Approximate values: calculated results with some random noise added.

System: the Ca–Y complex (Ca_Al–Y_Al) in corundum (Al₂O₃); functional: approximate DFT-HSE06; (+/0) CTL below the CBM: about 7.77 eV.
If approximate DFT-r2SCAN is used for Cu diffusing interstitially in Ga₂O₃ (C2/m, no. 12, β-phase, q = +2, unpaired electrons: 1), the resulting [0 1 0] migration barrier is about 0.35 eV.
The entry for the interface between In₀.₂₅Ga₀.₇₅N and the GaN(0001) substrate records the approximate DFT-r2SCAN conduction band lineup (In₀.₂₅Ga₀.₇₅N measured from GaN) as about -0.48 eV.
Turning to Se for Ge in the film (site 7, with 4 Ti and 1 Ge as neighbours) at a contact of amorphous Ti0.50Ge0.50 on Ge, sample 2, the approximate r2SCAN (Ansatz, on VASP's structure, k points: 4) segregation energy relative to the bulk amounts to about -2.75 eV.
Note on cobalt aluminide (110) deposited on silicon carbide (10−10) (4H type): E_c − E_F at the interface with approximate r2SCAN+rVV10 with HSE06 band edges is 1.45 eV.
The binding energy E_b (isolated defects minus complex) for Fermi level at the conduction band minimum for the Ge–H complex (Ge_La–Hᵢ) in hexagonal La₂O₃ (remark: some electrons of Ge_La–H_i(-3) may be the host's own; the host may rearrange around Ge_La–H_i(-3)), according to approximate DFT-HSE06, is about -1.75 eV.
Based on approximate r2SCAN+rVV10, the work of separation for Fm-3m ThGe(100) on I4/mmm In(110) is estimated at 0.7 J/m^2.
Evaluating the (3+/+) CTL above the VBM for Lu on Hf's site next to S on O's site in monoclinic HfO2 (P21/c) (remark: a level of Lu_Hf–S_O may be missing) with approximate PBE0 gives about 2.1 eV.
This section concerns the B–vacancy complex (B_Al–V_Al) in AlN (remark: B_Al–v_Al can rearrange into a lower defect), whose E_rel (lowest found at r = 4.37 Å, q = -3, zero at the nearest pair) in approximate DFT-r2SCAN is 0.30 eV.
The approximate DFT-HSE06 value of the band offset shift (Ge − Si) for substitutional Sn on Ge or Si sites at the Ge/Si(001) interface (1.69×10¹⁴ atoms/cm²) is about 0.01 eV.
